formula & symmetry & case & method & remark & result \\
\hline
cubic ZnS(110)/rhombohedral RbHoSe$_{2}$(10$\bar{1}$4) & - & - & ML-r2SCAN+rVV10 with HSE06 band edges & 4f levels left out & valence band step from RbHoSe$_{2}$ to ZnS -0.8 eV \\
tetragonal LaOF(100)/orthorhombic Bi$_{2}$S$_{3}$(100) & - & - & ML-r2SCAN+rVV10 with HSE06 band edges & - & valence band step from Bi$_{2}$S$_{3}$ to LaOF -1.1 eV \\
BaTiO3/Ba0.5Ca0.5TiO3 on Ba0.5Pb0.5Sn0.5Ti0.5O3(001) & - & - & an ML model of a dielectric-dependent hybrid with spin–orbit coupling & this method failed a lab check & conduction band step from BaTiO$_{3}$ to Ba$_{0.5}$Ca$_{0.5}$TiO$_{3}$ 0.1 eV \\
Na3Mn2TiSe6 & C2/m & - & ML-rev-vdW-DF2 & - & formation enthalpy -0.9 eV per atom \\
ScYSr$_{2}$Te$_{4}$ & #10 & - & ML-r2SCAN & - & formation enthalpy -1.7 eV per atom \\
TiAl(101)–Li$_{2}$O(111) (antifluorite structure) interface & - & - & ML-r2SCAN+rVV10 with HSE06 band edges & - & n-type barrier height 4.8 eV \\
Cu$_{10}$Te$_{4}$S$_{13}$ & #8 & substitutional cobalt on the copper site & ML-HSE06 & further charges may be stable & (+/0) level relative to the valence band maximum 0.6 eV \\
non-crystalline MgSiSe (atomic ratio Mg:Si:Se = 13:60:27) & - & - & ML-r2SCAN+rVV10 & a learned potential made the glass & density ρ 3.3 g/cm³ \\